Provenance: each value below was estimated by a machine-learned model emulating the named method, and none was calculated or measured. Some random noise has been added.

ML-predicted HSE06 predicts the pair binding energy (energy of the isolated neutral defects minus that of the neutral pair) for the first-neighbour pair formed by one Co atom in an interstitial position and substitutional Ti on the In site in bixbyite In2O3 to be -0.1 eV.
The ML-predicted HSE06 number for the trapping energy (energy released when the neutral cluster binds one more neutral interstitial) of a dopant-vacancy complex of composition As3V in germanium with Fe at an interstitial site attached is about 2.9 eV.
In this work, the trap binding energy (last interstitial only, all species neutral, positive if trapped) for the vacancy-centred Ge4V cluster in silicon with one Zr atom in an interstitial position attached at the ML-predicted HSE06 level is about 2.71 eV.
The total complex binding energy (summed formation energies of the neutral constituents minus that of the neutral cluster) for a vacancy whose nearest neighbours include two Se in Ge (Fd-3m), according to ML-predicted HSE06, is about 4.45 eV.
The ML-predicted r2SCAN value of the interfacial dopant segregation energy for the Se-on-Si substitution at the junction of amorphous La0.8Si0.2O1.6 and Si(001) (remark: an idealized interface; a learned potential made the glass) is about -0.1 eV.
Turning to the BV complex in germanium with an extra Cu atom between lattice sites attached, the ML-predicted HSE06 sequential binding energy (energy with which the preformed neutral cluster holds one further neutral interstitial) amounts to about 3.3 eV.
Method: ML-predicted r2SCAN; property: work of separation after relaxation; structure: Ni(001) on rutile-type RuO2(110) with 0.46 ML of Cl trapped beneath the film (remark: not checked against measurements); value: 0.0 J/m2.
Property: interface segregation energy (referenced to the dopant inside the semiconductor, negative if the best interface site attracts it); system: Ir2Si (Co2Si type) on Ge(001) with substitutional Al on the Ge site at the interface (remark: an idealized interface); ML-predicted r2SCAN value: about -1.04 eV.
Going by ML-predicted r2SCAN, the bulk-to-interface segregation energy for the Al_Si substitutional defect at the boundary between Si(110) and a film of Pb (fcc) (remark: an idealized interface) should be about -1.0 eV.
The value we adopt for the ML-predicted r2SCAN bulk-to-interface segregation energy of Pt7Cu on Si(110) with a single Fe interstitial at the interface (remark: an idealized interface) is about -1.74 eV.
Within ML-predicted r2SCAN, the dopant segregation energy for P occupying one Si site at the boundary between Si(110) and a film of PdSi (remark: an idealized interface) comes to -0.6 eV.
